Approximate values: calculated results with some random noise added.

The value we adopt for the approximate HSE06 (+2/0) level's depth below the conduction band minimum of the V_{Si}–S_{O} pair in alpha-quartz silicon dioxide (P3₂21) is 3.79 eV.
Checked the approximate HSE06+SOC band offset CBM(Zn₀.₆₈₇₅Mg₀.₃₁₂₅Se) − CBM(Hg₀.₂₅Zn₀.₅₆₂₅Cd₀.₁₈₇₅S₀.₅₆₂₅Se₀.₂₅Te₀.₁₈₇₅) for the junction between Hg₀.₂₅Zn₀.₅₆₂₅Cd₀.₁₈₇₅S₀.₅₆₂₅Se₀.₂₅Te₀.₁₈₇₅ and Zn₀.₆₈₇₅Mg₀.₃₁₂₅Se, (001) orientation, at the in-plane lattice constant of GaAs and got 0.7 eV.
Applied to monolayer WSi2N4 on Ti(11-20) (remark: this method failed a lab check: a barrier's change between two contacts, against spectra), approximate r2SCAN+rVV10 with HSE06 band edges gives the Schottky barrier height for electrons as 0.45 eV.
For the GaP/Si(001) heterojunction with Se replacing an interfacial Si atom (0.84·10¹⁴ at./cm²), approximate r²SCAN gives the ΔE_seg (bulk Si → interface) as about -0.19 eV.
When a tetragonal Ba₄As₂O (110)/hexagonal Sr₃GaN₃ (101̄1) junction is treated with approximate r2SCAN+rVV10 with HSE06 band edges, the band offset VBM(Ba₄As₂O) − VBM(Sr₃GaN₃) is 0.93 eV.
With the approximate r2SCAN with HSE06 band edges functional, the Schottky barrier height for holes for TaSi2 on ZnSe(110) (remark: this method failed a lab check: a barrier's change between two contacts on one III–V crystal; this method failed a lab check: a barrier's change between two nitrides or other such compounds on Si or Ge) works out to 1.4 eV.
As for diffusion of zinc-site nickel via zinc vacancies in hexagonal ZnO (zinc(II) oxide) (P6₃mc, wurtzite, q=-2, unpaired electrons: 2), the highest transition state energy for dopant hopping with approximate HSE06 comes out at 0.23 eV.
Modelling P-3m1 Ag2F(10-10) on P4mm BaTiO3(100) (remark: this method failed a lab check: a barrier's change between two metals on one substrate) with approximate r2SCAN+rVV10 with HSE06 band edges, one finds that the Schottky barrier height for holes is about 3.04 eV.
The highest transition state energy for dopant hopping that approximate r²SCAN assigns to diffusion of tantalum-site zirconium via tantalum vacancies in cubic TaC (tantalum monocarbide) (Fm3̄m, rock-salt) is 4.85 eV.
The short answer is that the approximate r2SCAN+rVV10 with HSE06 band edges band offset VBM(SrTiO₃) − VBM(ZnAs₂) for a cubic SrTiO₃ (100)/monoclinic ZnAs₂ (100) junction is about -3.2 eV.
For a system consisting of Cu Σ11(332) GB + C_i (site 1) + O_Cu (loose site), the approximate r²SCAN E_seg per defect is -1.31 eV.
The approximate HSE06 functional places the complex binding energy ((Hf_{La}-Oᵢ)• from Hf_{La}• + Oᵢ×, energy cost of separating the pair) for Hf on La's site next to interstitial O in hexagonal La2O3 (P-3m1) at about 0.53 eV.
Property: three-dimensional migration energy; system: interstitial silver diffusion in tetragonal GaInAs₂ (P4̄m2, ordered zinc-blende, q=+1); approximate r²SCAN value: about 0.06 eV.
Question: For Ga on Al's site next to Si on Al's site in θ-Al2O3 (C2/m), what is the metastable (0/−1) level relative to the valence band maximum in approximate r²SCAN? Answer: about 5.03 eV.
Density functional theory with approximate r2SCAN+rVV10 puts the unrelaxed W_sep for the 1L ZrS₃/Ru (101̄0) interface (remark: the sheet didn't stay whole) at about 3.79 J m-2.
For a bilayer with LaOCl on top of ZrSe₃, the band offset CBM(LaOCl) − CBM(ZrSe₃) expected from approximate r2SCAN+rVV10 with HSE06 band edges is about 2.56 eV.
